We used a machine-learned model to estimate what the named method would give for every value below; these are not calculations or measurements. Some random noise has been added.

With estimated r2SCAN+rVV10, the interfacial work of separation (both surfaces relaxed, impurity retained by the one that binds it more strongly) for an interface holding 11.3 atoms of H per square nanometre between Cu(111) and Nb2C(01-11) (anti-CdI2 type) (remark: this method has passed no lab check, and failed one on pairs that react) is 2.3 J/m².
The value we adopt for the estimated DFT (r2SCAN) work of separation of the Cu(111)/TiSi-terminated Ti5Si3(0001) (Mn5Si3 type) interface after the addition of an amount of B equivalent to 0.11 ML (remark: not checked against measurements) is 2.8 J/m².
The estimated r2SCAN+rVV10 prediction for the work of adhesion (energy per area to part the interface into relaxed surfaces, leaving the impurity where the energy is lower) of the W(110)/LaScO3(100) (orthorhombic perovskite type) boundary decorated with 10.9 atoms of B per square nanometre (remark: this method failed a lab check: a work of adhesion's change between two substrates) is 2.1 J/m².
For an interface holding 0.60 ML of F between Cd(0001) and SnO(001) (litharge type) (remark: not checked against measurements), we find the estimated DFT (r2SCAN) relaxed separation energy per unit area to be about 0.4 J/m².
According to estimated r2SCAN+rVV10, the work of separation (relaxed separated slabs minus the joined interface, per unit area, with the impurity on its preferred side) for the Re(0001)/Mo2N(001) (anti-anatase type) boundary decorated with an amount of S equivalent to 0.20 ML (remark: this method has passed no lab check, and failed one on pairs that react) equals 2.4 J/m².
This section concerns the interface between W(110) and SrO-terminated SrTiO3(001) (cubic perovskite type) containing O at an areal density of 13.2 nm^-2 (remark: this method failed a lab check: a work of adhesion's change between two substrates), whose interfacial work of separation in estimated r2SCAN+rVV10 is 1.0 J/m².
Applied to Sr(111)/N-terminated Ta2N(-12-11) (ε-Fe2N type) with a sheet density of 1.1e15 F atoms per cm² between film and substrate (remark: not checked against measurements), estimated DFT (r2SCAN) gives the impurity-modified work of separation as 1.2 J/m².
The entry for RuAl(110) bonded to LaAlO3(10-14) (rhombohedral perovskite type) with 1.2e15 P atoms per square centimetre in between (remark: not checked against measurements) records the estimated DFT (r2SCAN) relaxed work of separation (cost per unit area of detaching the film, with the impurity on the more favourable face) as about 0.57 J/m².
The entry for NiAl(110)/Sc2O3(110) (bixbyite type) with 10.3 atoms/nm² of C between film and substrate (remark: this method failed a lab check: a work of adhesion's change between two substrates) records the estimated r2SCAN+rVV10 relaxed work of separation (cost per unit area of detaching the film, with the impurity on the more favourable face) as 1.9 J/m².
In this work, the film-substrate work of separation (including relaxation, with the impurity remaining on the surface where it is more stable) for an interface holding 9.7e14 B atoms per square centimetre between In(101) and MoN(0001) (δ-MoN type) (remark: this method has passed no lab check, and failed one on pairs that react) at the estimated r2SCAN+rVV10 level is 0.7 J/m².
Going by estimated DFT (r2SCAN), the separation energy per unit area (after relaxation, impurity kept on the side that minimizes the energy) for Cr(110) on Pb-terminated PbTiO3(100) (tetragonal perovskite type) with S at 6.1 atoms per nm² between them (remark: not checked against measurements) should be 0.2 J/m².
Evaluating the work of separation (relaxed, with the impurity staying on whichever surface gives the lower energy) for the W(110)/Hf-terminated SrHfO3(101) (orthorhombic perovskite type) boundary decorated with 1.1e15 atoms/cm² of B (remark: this method failed a lab check: a work of adhesion's change between two substrates) with estimated r2SCAN+rVV10 gives 1.7 J/m².
For reference, the estimated DFT (r2SCAN) relaxed interfacial work of separation for an overlayer of Pd(001) on Pd-terminated PdCoO2(0001) (delafossite type) with B at 1 monolayer coverage at the buried interface (remark: not checked against measurements) is 4.24 J/m².
If estimated r2SCAN+rVV10 is used for a film of W(110) on ZrC(110) (rock salt type) with 4.8 Cr atoms per square nanometre at the interface (remark: this method has passed no lab check, and failed one on pairs that react), the resulting relaxed separation work is 4.40 J/m².
In estimated DFT (r2SCAN), the work of separation associated with an interface holding 8.6 atoms of O per square nanometre between Os(0001) and TiSi2(010) (C54 structure) (remark: not checked against measurements) is 1.7 J/m².
